Learned estimates of DFT results for materials that may not exist (not calculations)

We ran ML-r2SCAN+rVV10 on a-SiO2–TiO2 (63 mol% SiO2, 37 mol% TiO2) (remark: a learned potential made the glass) and found that its mean coordination of the cations is 4.26. We ran ML-r²SCAN on CaCo2GeP (I4mm) and found that its sunlight absorbed by an opaque piece is 49.6 %. We ran ML-r²SCAN on NiPdAg6 (C2/m) and found that its states at the Fermi level is 0.375 per eV per atom. We ran ML-r²SCAN on BaRhIn2 (Cmcm) and found that its reflectance (633 nm) is 53.0 %. We ran ML-r²SCAN on Zr2SnSiSe2 (P-4m2) and found that its Young's modulus is 174 GPa. When P on Se's site in CsPbSe3 (P-1) (in the growth that favours it most) is calculated with ML-r2SCAN+rVV10 with HSE06 band edges (remark: further charges may be stable), the formation energy with Fermi level at valence band top (charge +1) is 0.90 eV. When Mg2ZnTe2S (P3m1) is calculated with ML-r²SCAN, the vibrational free energy (1000 K) is -410 meV/atom. When Ta6MoNi (Cmmm) is calculated with ML-r²SCAN, the interband ε2 (5 eV) is 13.6. When Ti2GeO5 (Pbca) is calculated with ML-r2SCAN+U, the elastic constant (C66) is 56.7 GPa. When NaAg2FeV2O8 (P-3) is calculated with ML-r2SCAN+U, the elastic constant (C11) is 157 GPa. When FeCuNi4Sn2 (Ima2) is calculated with ML-r²SCAN, the zero point energy is 29.9 meV/atom. We ran ML-HSE on BaY2ZnO5 (I4/mcm) and found that its estimated least direct gap with spin-orbit coupling is 4.99 eV. We ran ML-r²SCAN on BeSr3Sn4O12 (Pm) and found that its longitudinal sound speed is 6.66 km/s. When Al6Co2Zn (Immm) is calculated with ML-r²SCAN, the largest spin moment within a sphere is 0.51 μB. When BaCaRu2O8 (R-3) is calculated with ML-r²SCAN, the Young's modulus is 48.2 GPa. We ran ML-HSE on SrAg2Te2 (Pnma) and found that its estimated least direct gap with spin-orbit coupling is 1.21 eV.